Crystal, Symmetry, Functional, Stiffness matrix element C44 [GPa]
InZn13, "Fm-3c, no. 226", ML-r2SCAN, 38.9
MnPd4Pt, "Cmmm, no. 65", ML-r2SCAN, 92.9
Cu3PF12, "Im-3m, no. 229", ML-r2SCAN, 17.4
Ba2IrN2, "P-3m1, no. 164", ML-r2SCAN, 21.8
Hf2ZrNiRh2Ga3, "Amm2, no. 38", ML-r2SCAN, 71.4
La4Rh2N, "C2/m, no. 12", ML-r2SCAN, 20.4
Ca3I3Cl2, "Cmcm, no. 63", ML-r2SCAN, 8.1
Mg2Ag3Au4, "P41212, no. 92", ML-r2SCAN, 40.0
La11Sb4As6, "I4/mmm, no. 139", ML-r2SCAN, 24.0
ZrRu3C, Pm-3m, ML-r2SCAN, 147.7
Ac2Ge2Si, "P6/mmm, no. 191", ML-r2SCAN, 39.1
Y2Pt6InB, "I4mm, no. 107", ML-r2SCAN, 41.7
Zn2Sn2As3P, C2, ML-r²SCAN+rVV10, 46.5
Ti3Ni2Pt, Pn-3, ML-r2SCAN, 62.5
Ca2MoIr3Ga4, "P-4m2, no. 115", ML-r2SCAN, 35.7
NiPdIrO6, "P-31c, no. 163", ML-r²SCAN+U, 73.5